A fitted model's guesses for real and hypothetical materials

We ran ML-r2SCAN on monoclinic Ca₂Ni₆BRh₂C (Pm) and found that its resistivity at 300 K is 34.4 μΩ cm.
We ran ML-PBEsol on tetragonal ZrNiGe₂ (P4/nmm) and found that its resistivity at 300 K is 32.1 μΩ cm.
We ran ML-PBEsol on cubic PuC₃ (Pm3̄m) and found that its resistivity at 300 K is 46.1 μΩ cm.
We ran ML-r2SCAN on cubic TaNi₄ (Pn3̄m) and found that its resistivity at 300 K is 23.8 μΩ cm.
We ran ML-PBEsol on CaLa2Rh (P4/mmm) and found that its resistivity at 300 K is 46.4 μΩ cm.
We ran ML-PBEsol+SOC on monoclinic NiVSe₂ (P2₁/c) and found that its resistivity at 300 K is 134 μΩ cm.
We ran ML-r2SCAN on MnGeTe3 (C2/m) and found that its resistivity at 300 K is 119 μΩ cm.
We ran ML-r2SCAN on hexagonal Hf₃Si₂Ni₂Se₅ (P6̄m2) and found that its resistivity at 300 K is 44.0 μΩ cm.